ordered Zn0.5Cd0.5S (space group Cmc2_1), Pd_i center by an ML model of the study of a defect (r²SCAN+rVV10, against HSE06's band edges) (remark: further charges may be stable) => defect's formation energy in mid-gap, under the growth that favours it 1.74 eV